Machine-learning estimates, not calculations

Crystal	Space group	System	Method	Result
MgO	-	Nb_Mg–Hf_Mg center	surrogate HSE	Eb for Fermi energy at mid-gap (energy released on pairing) -1.06 eV
GaN	-	Hᵢ–As_Ga center	ML-predicted HSE	Eb for As_Ga⁰ + Hᵢ⁺ ⇌ (As_Ga-Hᵢ)⁺ (energy released on pairing) 1.49 eV
ferroelectric orthorhombic HfO₂	-	v_Hf–W_Hf center	ML-predicted HSE	Eb for W_Hf⁴⁻ + v_Hf⁴⁻ ⇌ (W_Hf-v_Hf)⁸⁻ (energy released on pairing) -1.49 eV
h-BN	-	Nb_B–Cl_N center	surrogate HSE	Eb for Cl_N⁰ + Nb_B⁰ ⇌ (Cl_N-Nb_B)⁰ (energy released on pairing) 2.81 eV
monoclinic ZrO₂	#14	Zrᵢ–Nb_Zr center	ML-estimated HSE	Eb for Fermi energy at mid-gap (energy released on pairing) -0.38 eV
Ge	-	Se_Ge–As_Ge center	ML-HSE	Eb for Fermi energy at the valence band edge (energy released on pairing) -0.84 eV
GaAs	-	Ge_Ga–B_Ga center	ML-predicted HSE	Eb for neutral pair from neutral constituents (energy released on pairing) -0.03 eV
corundum (Al₂O₃)	-	Beᵢ–Lu_Al center	ML-estimated HSE	Eb for Lu_Al⁰ + Beᵢ⁰ ⇌ (Lu_Al-Beᵢ)⁰ (energy released on pairing) 0.56 eV
β-Ga2O3	C2/m	N on O's site next to Na on Ga's site	ML-predicted HSE	Eb for Fermi level at the host's own trapped hole's level (energy released on pairing) 3.04 eV
C	Fd-3m	Ge on C's site next to Te on C's site	ML-estimated HSE	Eb for Fermi energy at mid-gap (energy released on pairing) -1.61 eV
Si	-	B_Si–As_Si center	ML-estimated HSE	Eb for Fermi energy at mid-gap (energy released on pairing) 0.37 eV
GaSb	-	Nᵢ–Y_Ga center	surrogate HSE	Eb for Y_Ga⁰ + Nᵢ⁻ ⇌ (Y_Ga-Nᵢ)⁻ (energy released on pairing) 0.3 eV
AlN	-	Naᵢ–Si_Al center	ML-HSE	Eb for Si_Al⁻ + Naᵢ⁺ ⇌ (Si_Al-Naᵢ)⁰ (energy released on pairing) 1.47 eV
InP	-	Ta_In–Cd_In center	ML-predicted HSE	Eb for neutral pair from neutral constituents (energy released on pairing) 1.55 eV
bixbyite In₂O₃	#206	Mnᵢ–Hf_In center	ML-estimated HSE	Eb for Hf_In⁺ + Mnᵢ²⁺ ⇌ (Hf_In-Mnᵢ)³⁺ (energy released on pairing) -0.74 eV
4H-SiC	-	v_C–Bi_Si center	ML-estimated HSE	Eb for Bi_Si⁻ + v_C⁻ ⇌ (Bi_Si-v_C)²⁻ (energy released on pairing) 3.43 eV